Approximate values: calculated results with some random noise added.

Approximate r2SCAN with HSE06 band edges puts the hole barrier for the interface between VB<sub>2</sub> and AlSb (110) (remark: this method failed its lab check) at about 1.17 eV.
The short answer is that the approximate r2SCAN with HSE06 band edges hole barrier for TaRu on c-BN(110) (remark: this method failed its lab check) is about 3.4 eV.
For reference, the approximate r2SCAN+rVV10 with HSE06 band edges hole barrier for an orthorhombic NiGe (001)/cubic BaO (100) stack (remark: this method failed a lab check: a barrier's change between two metals on one substrate) is about 2.23 eV.
Entry for a tetragonal Nb<sub>3</sub>B<sub>2</sub> (100)/trigonal SiO<sub>2</sub> (10-10) stack (remark: this method failed a lab check: a barrier's change between two metals on one substrate): approximate r2SCAN+rVV10 with HSE06 band edges hole barrier = about 5.0 eV.
Approximate r2SCAN+rVV10 with HSE06 band edges puts the hole barrier for a tetragonal Nb<sub>4</sub>O<sub>5</sub> (100)/rhombohedral double perovskite Ba<sub>2</sub>BiSbO<sub>6</sub> (11-20) stack (remark: this method failed a lab check: a barrier's change between two metals on one substrate) at about 2.79 eV.
